Crystal & Symmetry & Case & Functional & Migration barrier [eV] \\
\hline
Mg30ZnVO32 & P4/mmm & O diffusion via vacancies, ion charge: -2, path: the easiest & ML-r²SCAN on a learned potential's paths & 2.79 \\
ordered Ba0.5Sr0.5Ge2 & Immm & migration of the Ge interstitial, path: the easiest & ML-r²SCAN on a learned potential's paths & 0.29 \\